Estimated by a model fitted to DFT

ML-predicted r2SCAN+rVV10 run on Pm3̄n V₃Sb(100)/P6₃/mmc ruthenium(0001) interface finished: work of separation per unit area = 4.38 J/m²
ML-predicted r2SCAN+rVV10 run on Fm3̄m gold(111)/Pm3̄m YPd₃(111) interface finished: work of separation per unit area = 2.99 J/m²
ML-predicted r2SCAN+rVV10 run on Fm3̄m dirhodium phosphide (100)/I4/mcm cobalt distannide (110) interface finished: work of separation per unit area = 3.32 J/m²
ML-predicted r2SCAN+rVV10 run on lithium(110) coating on yttrium fluoride (111) (remark: this method failed a lab check: a work of adhesion's change between two substrates) finished: interface separation energy = 1.04 J/m²
ML-predicted r2SCAN+rVV10 run on Pmmn Ag₃Sn(100)/C2/m manganese phosphorus trisulfide (001) interface (remark: this method failed a lab check: work of separation) finished: work of separation per unit area = 0.43 J/m²
ML-predicted r2SCAN+rVV10 run on Fd3̄m MgCu₂(111)/Ibam V₆Si₅(110) interface finished: work of separation per unit area = 3.26 J/m²
ML-predicted r2SCAN+rVV10 run on P6₃/mmc magnesium(101̄1)/Fm3̄m tantalum nitride (100) interface finished: work of separation per unit area = 1.78 J/m²
ML-predicted r2SCAN+rVV10 run on P6₃/mmc ZrNi₃(0001)/R3m indium monoselenide (0001) interface (remark: this method failed a lab check: work of separation) finished: work of separation per unit area = 1.31 J/m²
ML-predicted r2SCAN+rVV10 run on Fm3̄m cobalt(111)/Pm3̄m MgPd(111) interface finished: work of separation per unit area = 2.85 J/m²
ML-predicted r2SCAN+rVV10 run on Pm3̄n tungsten(111)/P3̄m1 Sb₂Te(0001) interface finished: work of separation per unit area = 3.26 J/m²
ML-predicted r2SCAN+rVV10 run on Pm3̄m trinickel silicide (100)/Pnma nickel germanide (001) interface finished: work of separation per unit area = 3.9 J/m²
ML-predicted r2SCAN+rVV10 run on Pm-3m CoAl(110) on Fm-3m SrS(100) (remark: this method failed a lab check: work of separation) finished: work of separation per unit area = 0.79 J/m²
ML-predicted r2SCAN+rVV10 run on C2/m niobium diarsenide (201̄)/Pca2₁ hafnium oxide (100) interface (remark: this method failed a lab check: work of separation) finished: work of separation per unit area = 1.02 J/m²
ML-predicted r2SCAN+rVV10 run on Pm3̄m TmIn₃(110)/P6/mmm tantalum diboride (101̄2) interface finished: work of separation per unit area = 2.85 J/m²
ML-predicted r2SCAN+rVV10 run on cobalt(0001) coating on sodium fluoride (001) (remark: this method failed a lab check: a work of adhesion's change between two substrates) finished: interface separation energy = 0.38 J/m²
ML-predicted r2SCAN+rVV10 run on P2₁3 rhodium silicide (111)/P6₃/mmc holmium(0001) interface finished: work of separation per unit area = 4.08 J/m²
ML-predicted r2SCAN+rVV10 run on Pnma nickel germanide (011)/P3̄m1 nickel ditelluride (0001) interface finished: work of separation per unit area = 0.95 J/m²
ML-predicted r2SCAN+rVV10 run on P6₃/mmc erbium(101̄0)/P6₃/mmc rhenium(0001) interface finished: work of separation per unit area = 3.85 J/m²
ML-predicted r2SCAN+rVV10 run on Pbam Ru₅Si₃(010)/P4₂/mnm zinc fluoride (110) interface (remark: this method failed a lab check: work of separation) finished: work of separation per unit area = 1.05 J/m²
ML-predicted r2SCAN+rVV10 run on Pmmn TaNi₃(001)/P6̄m2 gallium selenide (0001) interface (remark: this method failed a lab check: work of separation) finished: work of separation per unit area = 1.04 J/m²
ML-predicted r2SCAN+rVV10 run on P63/mmc AlTi4N3(0001) on Pca21 ZrO2(210) (remark: this method failed a lab check: work of separation) finished: work of separation per unit area = 2.43 J/m²
ML-predicted r2SCAN+rVV10 run on P4/mbm Mo3B2(110) on P213 CoSi(100) finished: work of separation per unit area = 4.68 J/m²
ML-predicted r2SCAN+rVV10 run on Pca2₁ PtGeSe(010)/Fm3̄m nickel oxide (100) interface finished: work of separation per unit area = 1 J/m²
ML-predicted r2SCAN+rVV10 run on Fd3̄m germanium(111)/P3̄m1 neodymium oxysulfide (0001) interface finished: work of separation per unit area = 0.76 J/m²